Predictions of a model fitted to DFT for real and hypothetical materials (not simulated directly)

Mg2NiAu8 in Immm, #71 | ML-r²SCAN | resistivity scaling figure of merit ρλ for the best axis: 12.2 ×10⁻¹⁶ Ω m²
Au8Sn2Bi in C2/m, #12 | ML-r²SCAN | N(EF) with SOC: 0.349 per eV per atom
Mn12SnPt7O32 in I-4m2, #119 | ML-r2SCAN+U | vibrational Helmholtz energy A_vib at 298 K: 45 meV atom⁻¹
Pt2Au5In in Amm2 | ML-r²SCAN | B/G: 5.42
MgTa2Pt9 in P4/mmm, #123 | ML-r²SCAN | interband ε2 at 1 eV: 29.3
BaCu2Sn2O7 in I4/mmm | ML-r²SCAN | effective mass of conduction electrons within the a–b plane: 0.89 m_0
Zn3(LaO3)(PO4) in Cm, #8, at T = 300 K | ML-r²SCAN | phonon thermal diffusivity Dph: 0.69 mm²/s
Ag2ScInO4 in P-3m1, #164 | ML-HSE | double refraction: 0.081
CsH2AsO4 in P21, #4 | ML-r²SCAN | maximum e33 over all directions: 0.16 C m⁻²
CuZn2Ga in Fm-3m, #225 | ML-r²SCAN | elastic constant C11: 120 GPa
Ca2Y(CO3)2F3 in Pbcn, #60 | ML-r²SCAN | estimated dE_g^dir/d ln V: -1.78 eV
Mg3InCu3Ag in P4/mmm, #123 | ML-r²SCAN | interband ε2 at 1 eV: 23.8
Th5Ti10Ga6Si4 in P4/m | ML-r²SCAN | elastic constant C11: 180 GPa
Ca2MgP2 in Cmc21, #36 | ML-r²SCAN | maximum thickness-shear-mode (TSM) coupling coefficient k²: 4.0 %
YIr2Ge2 in I4/mmm, #139 | ML-r²SCAN | zero-point vibrational energy: 29.9 meV atom⁻¹
HgMgTe2 in P-4m2, #115, magnesium-on-mercury antisite (MgHg), optimal growth conditions for forming the defect | ML-r2SCAN+rVV10 with HSE06 band edges (remark: further charges may be stable) | charge-state 0 formation energy (EF at the VB maximum): -0.03 eV
YCoIrGe2 in I-4m2, #119 | ML-r²SCAN | E_coh (SOC): 5.21 eV atom⁻¹
Ti10Ga2Ni8Mo3Pt in R-3m, #166 | ML-r²SCAN | Drude plasma energy (maximum over directions): 1.90 eV
NiCo2(PO4)2 in P-1 | ML-r2SCAN+U and HSE06 | total infrared intensity: 8705 km/mol
YTa3Fe8 in P3m1, #156 | ML-r²SCAN | current spin polarization: -4 %
AlHfGa2 in P4/mmm, #123 | ML-r²SCAN | Drude plasma energy (maximum over directions): 7.45 eV
Y24Ti36Bi15Sb5 in P3m1, #156 | ML-r²SCAN | VLT (10 nm film): 28.2 %
B2Se3 in Ia-3, #206, at T = 300 K | ML-r²SCAN | phonon thermal diffusivity Dph: 1.24 mm²/s
La6C2AsSe3 in C2/m | ML-r²SCAN | imaginary permittivity ε″ at 633 nm: 4.7